Surrogate-model predictions

Compound & Case & Method & Remark & Thermodynamic charge transition level (+4/+3) from the valence band [eV] \\
\hline
rock-salt MgO & oxygen vacancy paired with the oxygen vacancy & estimated HSE06 & shallow levels aren't counted & 1.9 \\